crystal; space group; system; theory; remark; result
orthorhombic BIr; Pnma; paired Ir-on-B and B-on-Ir antisites, charge: 0; ML-r2SCAN; -; energy to exchange two nearby atoms 3.88 eV
ZnCl2(110) on hexagonal MoTe2(0001); -; -; ML-r2SCAN+rVV10; this method failed a lab check; work of separation 0.20 J/m²
tetragonal Ru3Sc5; P4/mmm; (113) facet; ML-RPBE; -; surface energy 1.28 J/m²
In0.375Al0.625As0.5625P0.4375–Al0.4375Ga0.5625As0.625Sb0.375 heterointerface, pseudomorphic on GaP(001); -; -; ML-HSE06 + SOC; this method failed a lab check; electron barrier from the first layer into the second 0.13 eV